Yb on top of InP(001) | ML-r2SCAN meta-GGA | interfacial energy per unit area (γ_int) -2.8 J m-2
TaSi2 on top of InAs(001) | ML-r2SCAN meta-GGA | interfacial energy per unit area (γ_int) 1.6 J m-2
ReSi on top of AlGaSb2(001) | ML-r2SCAN meta-GGA | interfacial energy per unit area (γ_int) 1.4 J m-2
GdSi on top of 3C-SiC(110) | ML-r2SCAN meta-GGA | interfacial energy per unit area (γ_int) 2.1 J m-2
WIr3 on GaP(001) | ML-r2SCAN meta-GGA | interfacial energy per unit area (γ_int) 1.3 J m-2
Zr2Ni on top of Ga2AsP(001) | ML-r2SCAN meta-GGA | interfacial energy per unit area (γ_int) -0.8 J m-2
MgGa2 on 3C-SiC(001) | ML-r2SCAN meta-GGA | interfacial energy per unit area (γ_int) 1.7 J m-2
Y on top of H-terminated diamond(001) | ML-r2SCAN meta-GGA | interfacial energy per unit area (γ_int) 1.0 J m-2
MgRh on top of ZnO(0001) | ML-r2SCAN meta-GGA | interfacial energy per unit area (γ_int) 0.0 J m-2
VPt2 on c-BN(110) | ML-r2SCAN meta-GGA | interfacial energy per unit area (γ_int) 3.8 J m-2
TaCo2Ga on top of InGaP2(110) | ML-r2SCAN meta-GGA | interfacial energy per unit area (γ_int) 1.4 J m-2
V2Ga5 on top of Si(001), with Ga segregation | ML-r2SCAN meta-GGA | interfacial energy per unit area (γ_int) 1.1 J m-2
PdSi on top of 3C-SiC(110) | ML-r2SCAN meta-GGA | interfacial energy per unit area (γ_int) 2.0 J m-2
CoIn2 on top of AlSb(110) | ML-r2SCAN meta-GGA | interfacial energy per unit area (γ_int) 0.6 J m-2
RhO2 on top of α-Ga2O3(0001) | ML-r2SCAN meta-GGA | interfacial energy per unit area (γ_int) 1.4 J m-2
NbCrN on top of Ga2AsP(110) | ML-r2SCAN meta-GGA | interfacial energy per unit area (γ_int) 0.6 J m-2